# Output of a DFT surrogate for possibly hypothetical materials

Crystal  Space group  Functional  Birefringence at long wavelengths
hexagonal Cs15Zr10Se27O18  P63/mmc, No. 194  ML-r²SCAN+rVV10 shifted to the HSE06 gap  0.175
KRb2Ni3H9  P2/c  ML-r²SCAN shifted to the HSE06 gap  0.42
triclinic AgBiSi2Te6  P-1, No. 2  ML-r²SCAN shifted to the HSE06 gap  0.43
monoclinic sodium hexachlorotantalate (NaTaCl6)  C2/c, No. 15  ML-r²SCAN+rVV10 shifted to the HSE06 gap  0.0109
K2WCl4F2  C2/m  ML-r²SCAN+U+rVV10 shifted to the HSE06 gap  0.136
triclinic Ba2BeHg3Te4S10  P1, No. 1  ML-r²SCAN+rVV10 shifted to the HSE06 gap  0.35
triclinic C30H24CoN4O14  P-1, No. 2  ML-r²SCAN+rVV10 shifted to the HSE06 gap  0.42
monoclinic K3Co2F9  C2/c, No. 15  ML-r²SCAN+U shifted to the HSE06 gap  0.031
triclinic BaCaPrBiO6  P-1, No. 2  ML-r²SCAN shifted to the HSE06 gap  0.032
LiMoO3F  P21/m  ML-r²SCAN shifted to the HSE06 gap  0.208
orthorhombic B3AsS6  Cmc21, No. 36  ML-r²SCAN+rVV10 shifted to the HSE06 gap  0.36
trigonal Sr2Sb2MoO10  P321, No. 150  ML-r²SCAN shifted to the HSE06 gap  0.076
monoclinic NH4PO2N2H4  P21/c, No. 14  ML-r²SCAN+rVV10 shifted to the HSE06 gap  0.030
orthorhombic Cs2PdI2Cl2  Cmmm, No. 65  ML-r²SCAN+rVV10 shifted to the HSE06 gap  0.35
trigonal SrCo3(P2O7)2  P31m, No. 157  ML-r²SCAN+U shifted to the HSE06 gap  0.0160
orthorhombic K3Th2NpAs6  Pcca, No. 54  ML-r²SCAN shifted to the HSE06 gap + SOC  0.77